## amorphous Ta0.6Ru0.4O1.8N0.2 on GaN
ML-r²SCAN with hybrid band edges results
remark: a learned potential made the glass; this method failed a lab check
conduction band lineup (Ta0.6Ru0.4O1.8N0.2 measured from GaN): 0.7 eV

## Ga13InMn6Te11Se15 [P1], temperature: 300
ML-r²SCAN+rVV10 results
mean κ_lat at 300 K with no phonon–isotope scattering (r2SCAN phonon BTE): 3 W m⁻¹ K⁻¹